At the ML-r2SCAN+rVV10 level, InAsSe [P-1] shows an energy of formation of -0.4 eV per atom.

According to ML-r2SCAN+rVV10, a-Te₀.₃₆Se₀.₂₆Ge₀.₂₅Sb₀.₁₃ (remark: a learned potential made the glass) has a formation energy of -0.1 eV/atom.

At the ML-r2SCAN+rVV10 with HSE06 band edges level, the AlGaAs₂(001) [zincblende (100)]/ThO₂(111) heterointerface shows a valence offset (film less substrate) of 3.1 eV.

At the ML-r2SCAN+U level, the (100) surface of Ba2BeMoO6 [Fm-3m] (from the bulk band edges) shows an ionization potential of 4.2 eV.

At the ML-DFT (r2SCAN) level, CsRh3O6 [P4mm] (remark: without LO-TO splitting) shows a top optical phonon of 663 cm⁻¹.

According to ML-DFT (r2SCAN), amorphous W62Ta27Cu11 (remark: a learned potential made the glass; the modulus is about 15% above a fully relaxed glass's) has a Young's modulus of 188 GPa.

According to ML-r2SCAN+rVV10, AgInBr₄ [P-42c] has a hole mass of 2.6 m_e.

According to ML-HSE06, on the structure from r2SCAN, PbAl₄O₇ [C2/c] has an electronic permittivity in HSE06 of 3.0.

At the ML-HSE06 + SOC level, the interface of MgSeTe (Te fraction 0.125) with InGaAs (In fraction 0.9375), pseudomorphic on GaAs(110) (remark: this method failed a lab check) shows an electron barrier from the first layer into the second of -0.8 eV.

At the ML-r2SCAN+rVV10 with HSE06 band edges level, Pb(111)/scheelite-type CaMoO₄(001) shows an electron barrier of 0.5 eV.

At the ML-DFT (r2SCAN) level, a-Si₀.₆₂Zr₀.₁₅La₀.₁₂Ta₀.₁₁O₂ (remark: a learned potential made the glass) shows a static dielectric constant of 9.

At the ML-r2SCAN+rVV10 level, ML HfS₂/NbSe₂ shows a unrelaxed work of separation of 0.3 J/m².

According to ML-hybrid DFT (HSE06), Sb substituting for Ge in Ru₂Ge₃ [Pbcn] (remark: further charges may be stable) has a transition level above valence band (+1/0) of 0.8 eV.

At the ML-r2SCAN+rVV10 level, TiOBr in bilayer form (remark: this method failed a lab check) shows a work of separation of 0.23 J/m².

At the ML-r2SCAN with HSE06's shift level, a-S₀.₅₂As₀.₃₇Zn₀.₁₁ (remark: a learned potential made the glass; this method failed a lab check) shows a predicted Tauc gap of 1.9 eV.

According to ML-DFT (r2SCAN), MgAl₂GeP₄ [I-4] has an electronic permittivity by r2SCAN of 8.